compound & space group & system & functional & E$_{f}$ [eV] \\
\hline
Cr$_{6}$Ge$_{6}$Ti & Amm2, no. 38 & neutral Ge vacancy defect, under germanium-rich conditions & ML-DFT-r2SCAN & 1.59 \\
C$_{2}$GaV$_{5}$ & P6$_{3}$/mmc, no. 194 & neutral vanadium vacancy defect, under vanadium-rich conditions & ML-DFT-r2SCAN & 2.91 \\
MnN$_{6}$V$_{11}$ & Cm, no. 8 & neutral N vacancy defect, under nitrogen-rich conditions & ML-DFT-r2SCAN & 2.47 \\
Sc2F & P-3m1 & neutral Sc vacancy, Sc-rich & ML-DFT-r2SCAN & 1.71 \\
Li$_{6}$S$_{2}$Te & I4/mmm, no. 139 & neutral Li vacancy defect, under lithium-rich conditions & ML-DFT-r2SCAN & 2.37 \\
Co$_{2}$Zn$_{9}$ & P2$_{1}$/c, no. 14 & neutral Co vacancy defect, under cobalt-rich conditions & ML-DFT-r2SCAN & 0.47 \\
Al$_{2}$NdO$_{9}$PtY$_{2}$ & C2/c, no. 15 & neutral O vacancy defect, under oxygen-rich conditions & ML-DFT-r2SCAN & 3.38 \\
S$_{6}$Sb$_{3}$Sc & R3m, no. 160 & neutral Sb vacancy defect, under antimony-rich conditions & ML-DFT-r2SCAN & 1.54 \\
yttrium oxyorthogermanate & Pnma, no. 62 & neutral Ge vacancy defect, under germanium-rich conditions & ML-DFT-r2SCAN & 9.37 \\
Al$_{4}$NiY & Cmcm, no. 63 & neutral Al vacancy defect, under aluminum-rich conditions & ML-DFT-r2SCAN & 1.68 \\
barium iron tantalate & Fm$\bar{3}$m, no. 225 & neutral Ta vacancy defect, under tantalum-rich conditions & ML-DFT-r2SCAN & 14.97 \\
CLaN$_{3}$Tc$_{2}$Th & Cmcm, no. 63 & neutral La vacancy defect, under lanthanum-rich conditions & ML-DFT-r2SCAN & 4.92 \\
Cu$_{3}$LaSe$_{3}$ & P$\bar{3}$1m, no. 162 & neutral La vacancy defect, under lanthanum-rich conditions & ML-DFT-r2SCAN & 5.81 \\
Ag$_{2}$Ca$_{4}$Ga & R$\bar{3}$m, no. 166 & neutral Ca vacancy defect, under calcium-rich conditions & ML-DFT-PBEsol & 1.30 \\
B$_{7}$Ca$_{4}$F$_{25}$N$_{2}$Sr & I4$_{1}$/acd, no. 142 & neutral Ca vacancy defect, under calcium-rich conditions & ML-DFT-r2SCAN & 12.41 \\
Y6In4WO5 & P1 & neutral O vacancy, O-rich & ML-DFT-r2SCAN & 6.25 \\
B$_{8}$Ge$_{2}$Y$_{5}$ & P4/mbm, no. 127 & neutral Ge vacancy defect, under germanium-rich conditions & ML-DFT-r2SCAN & 2.40 \\
RbCdAuS2 & Pcca & neutral Cd vacancy, Cd-rich & ML-r²SCAN+rVV10 & 2.99 \\
InO$_{3}$Sc & Cmc2$_{1}$, no. 36 & neutral O vacancy defect, under oxygen-rich conditions & ML-r²SCAN+rVV10 & 4.32 \\
K$_{4}$MnS$_{4}$ & P4$_{2}$/nmc, no. 137 & neutral Mn vacancy defect, under manganese-rich conditions & ML-DFT-r2SCAN & 4.08 \\
Fe$_{5}$IrTm$_{3}$ & P4/m, no. 83 & neutral Fe vacancy defect, under iron-rich conditions & ML-DFT-r2SCAN & 1.57 \\
praseodymium aluminate & Pnma, no. 62 & neutral O vacancy defect, under oxygen-rich conditions & ML-DFT-r2SCAN & 6.89 \\
BeO$_{2}$Ru$_{35}$ & P3m1, no. 156 & neutral O vacancy defect, under oxygen-rich conditions & ML-DFT-r2SCAN & 2.62 \\
Cr3Si & Pm-3n & neutral Cr vacancy, Cr-rich & ML-DFT-r2SCAN & 1.92 \\